Estimates, from a fitted model

Al₁.₁₂In₀.₁S₂ shows an ML-estimated elastic stiffness constant C44 of around 22 gigapascals.